formula & space group & system & theory & remark & result \\
\hline
ZnWO4 & C2/c & - & ML-r²SCAN & - & m$_{e}$* 2.09 mₑ \\
Cu$_{3}$Au(111)–Ga$_{2}$O$_{3}$(0001) (corundum type) interface & - & - & ML-r2SCAN+rVV10 with HSE06 band edges & - & electron injection barrier 1.96 eV \\
Ta$_{2}$C(0001) [P$\bar{3}$m1] on top of Re(0001) [P6$_{3}$/mmc], coincidence cell 2 & - & - & ML-r2SCAN+rVV10 & this method failed a lab check & ideal work of separation 6.03 J/m² \\
Tm2ZrO5 & Cmcm & (010) surface & ML-r²SCAN & - & surface formation energy 1.24 J/m² \\
Tm2Fe2C3 & C2/m & (001) surface & ML-r²SCAN & - & E$_{vac}$ − E$_{F}$ 3.04 eV \\
Si0.75Ge0.25/Si0.625Ge0.375 on Si0.5Ge0.5(001) & - & - & ML-HSE06 with spin–orbit coupling & this method failed a lab check & CBO (Si$_{0.625}$Ge$_{0.375}$ − Si$_{0.75}$Ge$_{0.25}$) 0.13 eV \\
SrCa$_{2}$ZnH$_{6}$Se$_{6}$Cl$_{2}$ & P$\bar{1}$, No. 2 & - & ML-r2SCAN and HSE06 & - & static relative permittivity 8.1 \\
Te$_{2}$SO$_{7}$ & Pmn2$_{1}$, No. 31 & - & ML-r²SCAN & - & r2SCAN-calculated ε$_{inf}$ 3.85 \\